Surrogate-model predictions

Within ML-estimated r²SCAN+rVV10, Cs2TeBr6(111) (Fm-3m)/CdCl2(0001) (R-3m) is found to have an interfacial work of separation of 0.2 J m-2.
C2/m BaBiO3(10-1) on Fd-3m ZnGa2O4(110) was studied in ML-estimated r²SCAN+rVV10, where its interfacial work of separation equals 1.7 J m-2.
the interface between AgMg(110) and fluorite-type SrF2(110) was studied in ML-estimated r²SCAN+rVV10 (remark: this method failed a lab check: a work of adhesion's change between two substrates), where its interfacial work of separation equals 0.5 J m-2.
Within ML-estimated r²SCAN+rVV10, PtSi(100) (Pnma)/Ir4Si5(001) (P2_1/m) is found to have an interfacial work of separation of 3.9 J m-2.
Within ML-estimated r²SCAN+rVV10, Ir2P(100) (Fm-3m)/Ni(100) (Fm-3m) is found to have an interfacial work of separation of 5.2 J m-2.
Within ML-estimated r²SCAN+rVV10, TiS3(001) (P2_1/m)/Sr3GeO(010) (Pnma) is found to have an interfacial work of separation of 0.9 J m-2.
Within ML-estimated r²SCAN+rVV10, ScB12(110) (Fm-3m)/MoO2(100) (P4_2/mnm) is found to have an interfacial work of separation of 2.7 J m-2.
the interface between Na(110) and N-terminated antiperovskite-type Ti3AlN(111) was studied in ML-estimated r²SCAN+rVV10 (remark: this method has passed no lab check, and failed one on pairs that react), where its interfacial work of separation equals 1.2 J m-2.
NbRu(110) (P4/mmm)/Pa(110) (I4/mmm) was studied in ML-estimated r²SCAN+rVV10, where its interfacial work of separation equals 4.3 J m-2.
Within ML-estimated r²SCAN+rVV10, Fm-3m Fe3Al(100) on P42/mnm GeO2(100) (remark: this method failed a lab check: work of separation) is found to have an interfacial work of separation of 3.1 J m-2.
Within ML-estimated r²SCAN+rVV10, Ta2B(101) (I4/mcm)/Ti2InN(10-10) (P6_3/mmc) is found to have an interfacial work of separation of 2.6 J m-2.
MoB(001) (I4_1/amd)/ZrCoBi(100) (F-43m) was studied in ML-estimated r²SCAN+rVV10 (remark: this method failed a lab check: work of separation), where its interfacial work of separation equals 3 J m-2.
Within ML-estimated r²SCAN+rVV10, LaMg2(111) (Fd-3m)/NbBO4(100) (I4_1/amd) (remark: this method failed a lab check: work of separation) is found to have an interfacial work of separation of 2.4 J m-2.
Within ML-estimated r²SCAN+rVV10, C2/m SrBi2O4(100) on Ama2 Sr2SnS4(100) is found to have an interfacial work of separation of 0.4 J m-2.
Pt2Ge3(001) (Pnma)/In(001) (I4/mmm) was studied in ML-estimated r²SCAN+rVV10, where its interfacial work of separation equals 1.6 J m-2.
NbN(100) (Fm-3m)/Sn(110) (I4_1/amd) was studied in ML-estimated r²SCAN+rVV10, where its interfacial work of separation equals 1.2 J m-2.
Fe2B(001) (I4/mcm)/TbAs(100) (Fm-3m) was studied in ML-estimated r²SCAN+rVV10, where its interfacial work of separation equals 2.6 J m-2.
Within ML-estimated r²SCAN+rVV10, Ag(110) (Fm-3m)/ZrC(100) (Fm-3m) is found to have an interfacial work of separation of 1.6 J m-2.
Within ML-estimated r²SCAN+rVV10, NbSe2(0001) (P6_3/mmc)/TaSe3(10-1) (P2_1/m) is found to have an interfacial work of separation of 0.3 J m-2.
F-43m BeS(110) on Fm-3m K2Te(110) was studied in ML-estimated r²SCAN+rVV10, where its interfacial work of separation equals 0.5 J m-2.
Within ML-estimated r²SCAN+rVV10, PdTe2(0001) (P-3m1)/K3Bi(0001) (P6_3/mmc) (remark: this method failed a lab check: work of separation) is found to have an interfacial work of separation of 0.6 J m-2.
Pnnm Pd2B(010) on I-43m Pd16S7(110) was studied in ML-estimated r²SCAN+rVV10, where its interfacial work of separation equals 3.1 J m-2.
Cmcm CrB(010) on C2/c CaGa4O7(100) was studied in ML-estimated r²SCAN+rVV10 (remark: this method failed a lab check: work of separation), where its interfacial work of separation equals 2.6 J m-2.
Within ML-estimated r²SCAN+rVV10, K2PdCl6(111) (Fm-3m)/ScAl3C3(0001) (P6_3/mmc) is found to have an interfacial work of separation of 2.3 J m-2.